{"formula": "Sb2AsS2", "sg": "C2/m", "case": "(10-1) surface, from the bulk band edges", "xc": "ML-DFT-HSE06", "ionization potential [eV]": 4.81}